Source of all values: a machine-learned model estimating the named method's output, not calculations or measurements. Some random noise has been added.

Using estimated HSE06, we find that the neutral binding energy (referenced to the two isolated neutral defects, positive if pairing is favoured) for one Ni atom in place of a host Al atom paired with a vacant As site at nearest-neighbour distance in AlAs is about 1.48 eV.
Our estimated r2SCAN estimate of the interfacial dopant segregation energy for substitutional As on the Si site at the interface between TiSe (relaxed from COD 1538229) and Si(001) (remark: an idealized interface) is -1.3 eV.
Checked the estimated r2SCAN segregation energy (final minus initial energy as the dopant leaves the semiconductor interior for the best interface site) for C at a site normally held by Si at an interface site in the PtSn/Si(111) stack (remark: an idealized interface) and got -0.65 eV.
In this work, the defect-pair binding energy for an interstitial Ti atom and an empty O lattice site in adjacent positions in the BeO lattice (remark: all defects neutral) at the estimated HSE06 level is 2.2 eV.
Result for one Te atom in place of a host Ge atom paired with the Se_Ge substitutional defect at nearest-neighbour distance in Ge (Fd-3m), estimated HSE06 level, pair binding energy (energy of the isolated neutral defects minus that of the neutral pair): 1.4 eV.
Within the estimated HSE06 approximation, the complex binding energy (sum of the two neutral formation energies minus that of the neutral pair) for the nearest-neighbour configuration of one Ti atom in an interstitial position and a substitutional O atom in Si (Fd-3m) takes the value about 2.7 eV.
According to estimated r2SCAN, the relaxed interfacial work of separation for Cr(110) deposited over 2.8 atoms/nm² of Al on X2 oxyorthosilicate-type Y2SiO5(001) (remark: not checked against measurements) equals 1.9 J/m².
The estimated r2SCAN+rVV10 prediction for the relaxed interfacial work of separation of the Ta(110)-on-HfO2(-111) (baddeleyite structure) interface carrying N at an areal density of 12.6 nm^-2 (remark: this method failed a lab check: a work of adhesion's change between two substrates) is 1.5 J/m2.
The estimated HSE06 data give the vacancy-dopant cluster binding energy (amount by which the neutral cluster lies below all its isolated neutral parts) for the vacancy-centred Te2V cluster in germanium as about 5.14 eV.
Checked the estimated r2SCAN relaxed work of separation for an overlayer of Ru(0001) on Zr-ended orthorhombic perovskite-type CaZrO3(010) with 9.4e14 atoms/cm² of F at the buried interface (remark: not checked against measurements) and got 1.5 J/m².
As for an extra Ni atom between lattice sites held at a cluster of one In substituted next to a vacancy in germanium, the trapping energy (energy released when the neutral cluster binds one more neutral interstitial) with estimated HSE06 comes out at 2.4 eV.
System: Co(0001)/N-ended MoN(11-20) (δ-MoN structure) with 11.6 atoms/nm² of B between film and substrate (remark: this method has passed no lab check, and failed one on pairs that react); functional: estimated r2SCAN+rVV10; film-substrate work of separation (including relaxation, with the impurity remaining on the surface where it is more stable): 2.3 J/m².
This section concerns Sn(100) on Mo2B(101) (CuAl2 structure) with 2.5 Al atoms per square nanometre where the two meet (remark: this method has passed no lab check, and failed one on pairs that react), whose interfacial work of separation in estimated r2SCAN+rVV10 is 2.4 J/m².
The value we adopt for the estimated r2SCAN+rVV10 relaxed film-substrate work of separation of Sn(100) on zircon-type ZrSiO4(100) with 12.6 atoms of F per square nanometre where the two meet (remark: this method failed a lab check: a work of adhesion's change between two substrates) is about 1.2 J/m2.
With estimated r2SCAN, the relaxed work of separation (cost per unit area of detaching the film, with the impurity on the more favourable face) for an interface holding an amount of O equivalent to 1.00 ML between Tl(0001) and ZrC(001) (rock salt structure) (remark: not checked against measurements) is 0.26 J/m2.
Entry for a complex of one Mo atom in an interstitial position and Cu on the Al sublattice at nearest-neighbour separation in θ-Al2O3: estimated HSE06 pairing energy (isolated neutral defects minus neutral pair, positive if bound) = 7.0 eV.
For reference, the estimated r2SCAN+rVV10 relaxed adhesion energy (work per area to split the interface, minimized over which surface keeps the impurity) for the Pt(001)/InTaO4(010) (wolframite structure) junction incorporating 1.2e15 atoms/cm² of C (remark: this method failed a lab check: a work of adhesion's change between two substrates) is about 1.2 J/m2.
In the case of Te substituting for Ge with Al substituting for Ge as its nearest neighbour in Ge, the neutral complex binding energy from estimated HSE06 is 2.06 eV.
